Machine-learning estimates for materials that may not exist (not first-principles results)

ML-r2SCAN+U gives AuNi2CoF13 (C2/c) an energy separation to the next conduction band of the same spin of 0.05 eV.
ML-DFT (r2SCAN) gives AlPdNi6 (P4/mmm) a plasma frequency along the direction where it is highest of 5.28 eV.
ML-DFT (r2SCAN) predicts that Ga2Pt2Sr (P4/nmm) has an ε″ (interband, 1.5 eV) of 21.6.
ML-DFT (r2SCAN) predicts that NbSn3OF11 (P1) has a valence-band density-of-states effective mass of 5.1 m_e.